ML-DFT-r2SCAN predicts that As6 Fe1 Pd1 in C2/m, no. 12 has a predicted band gap of 0.00 eV.

ML-DFT-r2SCAN predicts that amorphous Al53Si29Sr10Y8 oxide (remark: a learned potential made the glass) has a predicted gap with tail states of 4.37 eV.

ML-DFT-r2SCAN gives C8H12N2O4S2Zn (001) in P21, no. 4 a surface energy of 0.15 J/m².

ML-r²SCAN+U gives KNiAuF6 in P-31c (remark: without LO-TO splitting) a top optical phonon of 507 cm⁻¹.